Machine-learning estimates for known or invented materials (not simulated directly):

## Ag2Sc2GeO6 (C2/m)
ML-r2SCAN results
m_e*: 0.6 m₀

## Ge(MoO4)2 (C2/m, No. 12)
ML-r2SCAN+rVV10 results
m_e*: 1.4 m₀

## RbLiMgO2 (C2/m, No. 12)
ML-r2SCAN results
m_e*: 0.4 m₀

## YGa3O6 (P42/nmc)
ML-r2SCAN results
m_e*: 0.3 m₀

## Na2Ba3O4 (C2/m, No. 12)
ML-r2SCAN results
m_e*: 0.7 m₀

## CsCr7SeF27 (Pccm, No. 49)
ML-r2SCAN+U+rVV10 results
m_e*: 23 m₀

## InCaF4 (P21/c, No. 14)
ML-r2SCAN results
m_e*: 1.5 m₀

## Pu2Pd2Cl9F3 (C2/m, No. 12)
ML-r2SCAN+rVV10 results
m_e*: 10 m₀